{"compound": "glassy Al20.9Si9.7Y3.4Ti3.4O62.6", "method": "ML-r2SCAN meta-GGA", "remark": "a learned potential made the glass", "ΔE_form [eV atom⁻¹]": -3.14}
{"compound": "glassy Si22.7Y7.4Sc5.3O64.5", "method": "ML-r2SCAN meta-GGA", "remark": "a learned potential made the glass", "ΔE_form [eV atom⁻¹]": -3.20}
{"compound": "glassy germanium-silicon-arsenic-selenium (31 at.% Ge, 8 at.% Si, 38 at.% As and 23 at.% Se)", "method": "ML-r2SCAN+D3", "remark": "a learned potential made the glass", "ΔE_form [eV atom⁻¹]": -0.02}
{"compound": "amorphous As29Ga10Te55S6", "method": "ML-r2SCAN+D3", "remark": "a learned potential made the glass", "ΔE_form [eV atom⁻¹]": -0.01}
{"compound": "glassy Si19.8Sr19.3Mg3.9O45.6N11.4", "method": "ML-r2SCAN meta-GGA", "remark": "a learned potential made the glass", "ΔE_form [eV atom⁻¹]": -2.73}
{"compound": "glassy Al22.2Si8.4La7.7O61.7", "method": "ML-r2SCAN meta-GGA", "remark": "a learned potential made the glass", "ΔE_form [eV atom⁻¹]": -3.23}
{"compound": "glassy Si27.7Al9.7O47.5N15", "method": "ML-r2SCAN meta-GGA", "remark": "a learned potential made the glass", "ΔE_form [eV atom⁻¹]": -2.43}
{"compound": "amorphous Mg56Si35Ti9 oxynitride with 10% N", "method": "ML-r2SCAN meta-GGA", "remark": "a learned potential made the glass", "ΔE_form [eV atom⁻¹]": -2.75}
{"compound": "glassy Si30.3Ta6.2O38.1N25.4", "method": "ML-r2SCAN meta-GGA", "remark": "a learned potential made the glass", "ΔE_form [eV atom⁻¹]": -2.05}
{"compound": "a-Ti0.59Al0.25Si0.16O1.557N0.212", "method": "ML-r2SCAN meta-GGA", "remark": "a learned potential made the glass", "ΔE_form [eV atom⁻¹]": -2.73}
{"compound": "glassy La13.5Ti11.7Si10.3O64.4", "method": "ML-r2SCAN meta-GGA", "remark": "a learned potential made the glass", "ΔE_form [eV atom⁻¹]": -3.31}
{"compound": "amorphous V53Si37Sc6Ti4 oxide", "method": "ML-r2SCAN meta-GGA", "remark": "a learned potential made the glass", "ΔE_form [eV atom⁻¹]": -2.70}